Surrogate-model predictions

Crystal  Symmetry  System  Theory  Binding energy (positive if they attract) (Fermi level at mid-gap) [eV]
4H-SiC  P63mc  Ag on Si's site next to Mg on Si's site  ML-estimated HSE  -0.31